Surrogate-model predictions

- Cmcm Fe3Al2Si4(010) on P3121 Te(10-10): estimated r2SCAN+rVV10 (remark: this method failed a lab check: work of separation) work of separation 2.07 J/m²
- β′-NbRu (110)/tetragonal VNi3 (112) junction: estimated r2SCAN+rVV10 work of separation 5.09 J/m²
- rhombohedral LiPb (01-12)/β-Mo2N (001) junction: estimated r2SCAN+rVV10 work of separation 1.83 J/m²
- orthorhombic PtGe2 (101)/tetragonal Nb3B2 (100) junction: estimated r2SCAN+rVV10 work of separation 3.76 J/m²
- rhombohedral NiS (11-20)/monoclinic Ba3As14 (010) junction: estimated r2SCAN+rVV10 (remark: this method failed a lab check: work of separation) work of separation 0.72 J/m²
- tetragonal PdHg (101)/monoclinic Nb6C5 (110) junction: estimated r2SCAN+rVV10 work of separation 2.49 J/m²
- B2 TiRe (100)/cubic NiAl (110) junction: estimated r2SCAN+rVV10 work of separation 4.21 J/m²
- body-centered tetragonal In (101)/hexagonal Sc5Ge3 (0001) junction: estimated r2SCAN+rVV10 work of separation 2 J/m²
- rhombohedral BaSiF6 (10-10)/tetragonal CuInSe2 (110) junction: estimated r2SCAN+rVV10 work of separation 0.19 J/m²
- hexagonal Mg (0001)/cubic SrF2 (111) junction: estimated r2SCAN+rVV10 (remark: this method failed a lab check: work of separation) work of separation 0.32 J/m²
- cubic YSe (100)/cubic BaNbO3 (100) junction: estimated r2SCAN+rVV10 work of separation 1.86 J/m²
- rhombohedral CsICl2 (01-12)/β-Zr2N2S (0001) junction: estimated r2SCAN+rVV10 work of separation 0.3 J/m²